Machine-learning estimates, not calculations

| crystal | method | remark | work of separation [J/m²] |
|---|---|---|---|
| cubic V(100)/cubic AlAs(110) junction | ML-estimated r2SCAN+rVV10 | this method failed a lab check: work of separation | 2.76 |
| Fd-3m LaRh2(111) on Cmcm ScGe2(010) | ML-estimated r2SCAN+rVV10 | - | 3.18 |
| cubic Cu(100)/orthorhombic Ni₂Si(101) junction | ML-estimated r2SCAN+rVV10 | - | 3.5 |
| Pnnm Zr2Se(100) on P6/mmm NbAu2(10-10) | ML-estimated r2SCAN+rVV10 | - | 3.05 |